Output of a DFT surrogate for possibly hypothetical materials (not calculations).

orthorhombic Sr3AlO3Br3 (No. 62) | ML-r2SCAN meta-GGA | electron mass (along c) 0.37 m_e
monoclinic Sb5Rh2 (No. 12) | ML-r2SCAN meta-GGA | elastic constant (C33) 172 GPa